crystal & theory & remark & result \\
\hline
a-SiO$_2$/a-HfO$_2$ heterostructure with a ternary oxide interlayer of 50 cation% Ba and 50 cation% B & ML-r²SCAN & a learned potential made the glass; this method failed a lab check; the HfO2 is largely crystalline & threshold voltage shift -0.967 V \\
crystalline NbPt/a-ZrO$_2$ stack & ML-r²SCAN & a learned potential made the glass & W$_{sep}$ (unrelaxed) 3.64 J/m² \\